The numbers that follow are not calculations or measurements: all are machine-learned estimates of what the specified method would give. Some random noise has been added.

For one Cu atom in an interstitial position bound to the vacancy-centred Se3V cluster in Si (Fd-3m), the interstitial trapping energy (energy before capture minus energy after, neutral charge states throughout) at the ML-estimated HSE06 level of theory is about 1.59 eV.
Question: For a film of Ba(110) on Y-ended aluminium diboride-type YB2(11-21) with S at an areal density of 2.5 nm^-2 at the interface (remark: not checked against measurements), what is the film-substrate work of separation (including relaxation, with the impurity remaining on the surface where it is more stable) in ML-estimated r2SCAN? Answer: about 0.83 J/m2.
The entry for an extra B atom between lattice sites next to N substituting for O in SnO2 records the ML-estimated HSE06 neutral complex binding energy as about 3.26 eV.
Next is CuPd(110) on IrO2(100) (rutile structure) with an amount of F equivalent to 0.38 ML trapped beneath the film (remark: this method has passed no lab check, and failed one on pairs that react), where ML-estimated r2SCAN+rVV10 puts the relaxed adhesion energy (work per area to split the interface, minimized over which surface keeps the impurity) at 2.3 J/m².
ML-estimated HSE06 | Sn at a site normally held by B paired with the Fe_B substitutional defect at nearest-neighbour distance in zinc-blende BAs | neutral complex binding energy | about 0.8 eV
In the ML-estimated r2SCAN+rVV10 description of an overlayer of Ca(111) on TiN(110) (rock salt structure) with Mg impurities at 1.4e15 cm⁻² at the buried interface (remark: this method has passed no lab check, and failed one on pairs that react), the work of adhesion (energy per area to part the interface into relaxed surfaces, leaving the impurity where the energy is lower) is 1.8 J/m2.
According to ML-estimated HSE06, the neutral binding energy (referenced to the two isolated neutral defects, positive if pairing is favoured) for Na on the Si sublattice immediately neighbouring a single Cu interstitial in silicon equals about 2.7 eV.
Method: ML-estimated HSE06; property: neutral-pair binding energy (positive when the pair is more stable than its separate neutral parts); structure: the first-neighbour pair formed by an added C atom on top of the layer and a single Ru adatom in monolayer WSe2; value: 3.60 eV.
For the first-neighbour pair formed by Mg on a host lattice site and Ni at an interstitial site in silicon, the neutral-pair binding energy (positive when the pair is more stable than its separate neutral parts) at the ML-estimated HSE06 level of theory is 1.67 eV.
Modelling C on the Si sublattice at the Si(001) face beneath a layer of Ti2In5 (remark: an idealized interface) with ML-estimated r2SCAN, one finds that the bulk-to-interface transfer energy (dopant energy at the best interface site minus that in the semiconductor) is about -1.3 eV.
ML-estimated r2SCAN+rVV10 predicts the relaxed work of separation (impurity left on the energetically preferred surface) for an interface holding 0.54 ML of S between Co(0001) and quartz-type SiO2(0001) (remark: this method failed a lab check: a work of adhesion's change between two substrates) to be 0.3 J/m2.
At the ML-estimated HSE06 level, the binding energy (cost of moving the two defects far apart, all species neutral) for HfO2 (P21/c) containing the Cu-on-Hf substitution and the P-on-O substitution as nearest neighbours is 4.6 eV.
The neutral-state binding energy obtained with ML-estimated HSE06 for a single F interstitial adjacent to a single Ru interstitial in HfSiO4 is 4.71 eV.
The work of separation (relaxed, with the impurity staying on whichever surface gives the lower energy) for the Nb(110)/corundum-type Al2O3(11-20) interface after the addition of F at a coverage of 0.20 ML (remark: this method failed a lab check: a work of adhesion's change between two substrates), according to ML-estimated r2SCAN+rVV10, is about 2.1 J/m².
Question: For Ga(010) on bixbyite-type Y2O3(110) with H at 3/4 monolayer coverage between them (remark: not checked against measurements), what is the relaxed interfacial work of separation in ML-estimated r2SCAN? Answer: about 0.71 J/m2.
